According to ML-HSE06, CaPd2(VO4)2 (Fddd) has an estimated E_g^dir of 2.52 eV.
According to ML-r2SCAN+rVV10, FeCuTe8Ir2Rh2 (P1) has a longitudinal wave speed c_L of 3.87 km/s.